# ML estimates for known or invented materials (not first-principles results)

| formula | method | grain-boundary segregation free energy ΔG_seg [eV] |
|---|---|---|
| Cu(Li) alloy at 750 K | ML-r2SCAN | -0.23 |